B2S3 [Cc], B on S's site by ML-hybrid DFT (HSE06) (remark: further charges may be stable) => acceptor level (0/1-) above Ev 1.56 eV
HgAg2SiSe3S [Cm], vacant selenium site by ML-r2SCAN+rVV10 with HSE06 band edges (remark: further charges may be stable) => acceptor level (0/1-) above Ev 0.93 eV
AlGaO3 [R32], magnesium incorporated on the gallium sublattice by ML-r2SCAN with HSE06 band edges (remark: further charges may be stable) => acceptor level (0/1-) above Ev 1.28 eV
GaSbO4 [Pnc2], antimony-on-gallium antisite by ML-r2SCAN with HSE06 band edges (remark: further charges may be stable) => acceptor level (0/1-) above Ev 3.61 eV
GaN [Fm-3c], carbon incorporated on the nitrogen sublattice by ML-DD-RSH-CAM (remark: further charges may be stable) => acceptor level (0/1-) above Ev 0.97 eV
Bi2P4O13 [C2/c], antimony incorporated on the oxygen sublattice by ML-r2SCAN with HSE06 band edges (remark: further charges may be stable) => acceptor level (0/1-) above Ev 3.49 eV
AuAgBaS2 [Cmme], cesium incorporated on the barium sublattice by ML-DD-RSH-CAM (remark: further charges may be stable) => acceptor level (0/1-) above Ev 0.00 eV
Ag2Mg2Sr3As4 [P-3m1], vacant silver site by ML-r2SCAN with HSE06 band edges (remark: further charges may be stable) => acceptor level (0/1-) above Ev 0.00 eV
AlNiTa [F-43m], vacant tantalum site by ML-hybrid DFT (HSE06) (remark: further charges may be stable) => acceptor level (0/1-) above Ev 0.41 eV
SnAg2S2Se [Cmc21], vacant silver site by ML-r2SCAN+rVV10 with HSE06 band edges (remark: further charges may be stable) => acceptor level (0/1-) above Ev 0.09 eV
TiCaGeO5 [C2/c], zinc incorporated on the calcium sublattice by ML-r2SCAN with HSE06 band edges (remark: further charges may be stable) => acceptor level (0/1-) above Ev 4.37 eV
triclinic CaSi2O5, vacant oxygen site by ML-DD-RSH-CAM (remark: further charges may be stable) => acceptor level (0/1-) above Ev 8.02 eV